Calculated results with some random noise added

crystal & symmetry & case & theory & remark & result \\
\hline
HfO2 & Pca21 & Al_Hf-F_O complex & approximate HSE06 & - & distance of the 0/-2 level below the conduction band 0.64 eV \\
wurtzite GaN & - & C_N-P_N complex & approximate HSE06 & - & complex binding energy, C_N(0) + P_N(0) → C_N–P_N(0) 0.2 eV \\
beta-Si3N4 & - & O interstitial beside a Si vacancy & approximate HSE06 & v_Si–O_i(-2) can rearrange into a lower defect; v_Si–O_i can rearrange into a lower defect & -2/-3 level below the conduction band minimum 3.05 eV \\
α-Al2O3 & - & Ca_Al-Mg_Al complex & approximate HSE06 & the host may rearrange around Ca_Al–Mg_Al(+1) & thermodynamic +1/0 level above the valence band 0.68 eV \\
YF3 & - & Li on interstitial sites carrying total charge +1, orthorhombic & approximate HSE06 & - & rate-limiting migration barrier (along [0 1 0]) 1.47 eV \\
SiGe, ordered as zinc blende (the real alloy is random) & - & nearest-neighbor pair of a H_i interstitial and a B_Si substitution & approximate HSE06 & B_Si–H_i(0) can rearrange into a lower defect; B_Si(-1) can rearrange into a lower defect & binding energy of the pair in charge state 0 1.07 eV \\
w-AlN & - & complex of boron replacing an aluminum atom and carbon replacing a nitrogen atom & approximate HSE06 & B_Al–C_N(+5) has rearranged away from the named sites; B_Al–C_N(+5) may not be converged; B_Al–C_N(+3) has rearranged away from the named sites & (+5/+3) level measured from the valence band maximum 0.27 eV \\
bulk 2H-WS2 & - & extra, interstitial H atom beside Mo in place of one W atom & approximate HSE06 & - & association energy for Mo_W(0) + H_i(0) → Mo_W–H_i(0) -0.05 eV \\
4H-SiC & - & P replacing a Si atom beside Cl on the C site & approximate HSE06 & - & binding energy (positive if they attract) (between neutral defects) 2.12 eV \\
silicon & - & Sb_Si-F_i complex & approximate HSE06 & - & binding energy (attraction positive) for Sb_Si(+1) + F_i(+1) → Sb_Si–F_i(+2) -0.58 eV \\
GaSb & F-43m & O on interstitial sites carrying total charge 0, zinc-blende & approximate HSE06 & - & migration enthalpy (in all three dimensions) 1.55 eV \\
Cu2O & Pn-3m & Cl_O-N_O complex & approximate HSE06 & Cl_O–N_O(-1) has rearranged away from the named sites; Cl_O–N_O can rearrange into a lower defect; the host may rearrange around Cl_O(-1) & binding energy at E_F = the conduction band's bottom -0.29 eV \\
SnO2 & - & interstitially diffusing Hf, q = +4, rutile & approximate r2SCAN & - & migration barrier (along [0 0 1]) 1.55 eV \\
bulk 2H-MoS2 & - & Se substituting for S next to Ti on the Mo site & approximate HSE06 & - & complex binding energy with E_F at the conduction band's bottom -0.03 eV \\
GeO2 & P3121 & interstitial Cu atoms with charge +1, α-quartz & approximate r2SCAN & - & energy barrier for diffusion (excluding formation) (along [0 0 1]) 0.24 eV \\
NiSi & Pnma & Mg_Ni–V_Ni pair, orthorhombic & approximate r2SCAN & 2 of the search's elastic bands or relaxations gave no result, which could hide a lower path & kinetic barrier to long-range diffusion (along [0 1 0]) 2.9 eV \\
Y2O3 & Ia-3 & S migration by the interstitial mechanism, bixbyite, charge -2 & approximate r2SCAN & In r2SCAN a form with the displaced host atom further from the guest, or the host further rearranged, lies up to 1.1 eV below the lowest compact form & long-range migration barrier (in all three dimensions) 1.64 eV \\
zinc-blende InP & F-43m & O on P's site next to interstitial H & approximate HSE06 & - & binding energy (positive if they attract) (O_P(+1) + H_i(+1) → O_P–H_i(+2)) 0.5 eV \\
rutile TiO2 & - & P interstitial in the +5 charge state & approximate r2SCAN & In r2SCAN a form with the displaced host atom further from the guest, or the host further rearranged, lies up to 0.5 eV below the lowest compact form & kinetic barrier to long-range diffusion (along [0 0 1]) 0.58 eV \\
α-quartz SiO2 & - & Ge substituting for Si in the first coordination shell of N at a site normally held by O & approximate HSE06 & - & binding energy associated with Ge_Si(0) + N_O(+1) + h⁺ → Ge_Si–N_O(+2) 0.33 eV \\
zircon, ZrSiO4 & - & Be(i), q = +2 & approximate HSE06 & - & rate-limiting migration barrier (along [0 0 1]) 0.59 eV \\
MgO & - & F interstitial carrying total charge +1, rock-salt & approximate r2SCAN & At the highest saddle the closed shell isn't the lowest electronic state & migration barrier (in all three dimensions) 2.14 eV \\
Hf0.5Zr0.5O2 in hafnia's polar orthorhombic form, with Hf and Zr in alternate (001) planes & - & complex of tungsten at a hafnium site and a vacancy on the oxygen site & approximate HSE06 & - & binding energy associated with W_Hf(-2) + v_O(0) → W_Hf–v_O(-2) 1.77 eV \\
h-BN & P63/mmc & B on N's site next to Mg on B's site & approximate HSE06 & - & defect-pair binding energy for B_N(0) + Mg_B(0) → B_N–Mg_B(0) 3.61 eV \\